Estimated by a model fitted to DFT

formula, theory, remark, W_sep [J m-2]
TiSe(10-10) on NiSi2(111), surrogate r²SCAN+rVV10, -, 1.3
Pt2Si(112) on RuAl(111), surrogate r²SCAN+rVV10, -, 4.1
Fm-3m GdSb(100) on P-6m2 LiPd(10-10), surrogate r²SCAN+rVV10, -, 2.3
Os(0001) on orthorhombic BaTiO3(100), surrogate r²SCAN+rVV10, this method failed a lab check: work of separation, 2.2
Co2B(101) on TaS3(10-1), surrogate r²SCAN+rVV10, -, 1.5
P63cm GdInO3(11-20) on R-3m RbSmO2(0001), surrogate r²SCAN+rVV10, -, 0.4
RbSmS2(11-20) on RbF(100), surrogate r²SCAN+rVV10, -, 0.5
AlInP2(100) [zincblende (110)] on NdGaO3(001), surrogate r²SCAN+rVV10, -, 1.9
Pm-3n Nb3Sn(111) on F-43m AlP(111)A, surrogate r²SCAN+rVV10, this method failed a lab check: work of separation, 3.1
I-42d ZnSnAs2(101) on F-43m InAs(110), surrogate r²SCAN+rVV10, -, 0.8
TaS2(0001) on NbSi2(0001), surrogate r²SCAN+rVV10, -, 1.6
Pd2B(010) on MgAu(110), surrogate r²SCAN+rVV10, -, 2.6
CuPN2(100) on CaCd2P2(0001), surrogate r²SCAN+rVV10, -, 1.5
CuS(0001) on Cu2HgSiS4(010), surrogate r²SCAN+rVV10, this method failed a lab check: work of separation, 0.8
Pm-3m PdCu3(110) on Ama2 Sr2SnS4(010), surrogate r²SCAN+rVV10, this method failed a lab check: work of separation, 1.3
Ta3B2(100) on LaSn3(110), surrogate r²SCAN+rVV10, -, 2.6